ML-r2SCAN on a learned potential's paths gives Ni migration by the vacancy mechanism in VFeNi8Pd8 in Cm (path: the easiest) a migration energy of 1.05 eV.
ML-r2SCAN with HSE06 band edges predicts that S vacancy in Sr2Ag6Hg3Ge4Te3S13 in C2/c (remark: further charges may be stable) has a (−/0) acceptor level above the valence band of 1.38 eV.
ML-r2SCAN+U predicts that Ba4FeNbO8 in Cmmm (at 300 K) has an isotopically pure lattice thermal conductivity of 3.9 W m-1 K-1.
an ML model of the study of adsorption in HSE06+D4 (starting from r2SCAN+rVV10's structures) gives an orthorhombic barium hafnium sulfide(130) slab in Cmcm, no. 63 a CO adsorption energy (HSE06+D4) of -0.66 eV.
ML-HSE06 hybrid DFT gives monoclinic AgAlTi₂O₆ in P2₁/m, no. 11 an estimated bandgap of 3.49 eV.
ML-r2SCAN meta-GGA predicts that monoclinic KBa₂ReO₆ in P2₁/c, no. 14 (T/K = 300) has an isotopically pure lattice thermal conductivity of 1.05 W m-1 K-1.
ML-r2SCAN+rVV10 predicts that amorphous Hf69Sr20Zr11 oxynitride with 74% N (remark: a learned potential made the glass) has a formation energy E_f of -2.17 eV/atom.
ML-r2SCAN meta-GGA predicts that orthorhombic Cs₃LiAs₂O₇ in C222₁, no. 20 (remark: without LO-TO splitting) has a highest optical phonon frequency at Γ of 891 1/cm.